Estimated by a model fitted to DFT

compound; theory; remark; ideal work of separation [J/m²]
I41/amd ThSiO4(100) on Pmn21 Ag3PS4(100); ML-estimated r²SCAN+rVV10; -; 0.8
Al(100)/Cs2TeBr6(100) junction; ML-estimated r²SCAN+rVV10; this method failed a lab check: work of separation; 0.2
MgRh2O4(111)/Ba3V2O8(0001) junction; ML-estimated r²SCAN+rVV10; -; 2
I4/m Nb5Se4(110) on Fm-3m Pb(100); ML-estimated r²SCAN+rVV10; -; 0.8
TaSi2(0001)/SrMg2N2(0001) junction; ML-estimated r²SCAN+rVV10; this method failed a lab check: work of separation; 1.7
ScSe(100)/Pd3Sn(100) junction; ML-estimated r²SCAN+rVV10; -; 2.6
Ag3Sn(100)/PdGa(111) junction; ML-estimated r²SCAN+rVV10; -; 2.2
Au(001) on BaO-terminated BaZrO3(001) (cubic perovskite structure); ML-estimated r²SCAN+rVV10; this method failed a lab check: a work of adhesion's change between two substrates; 0.8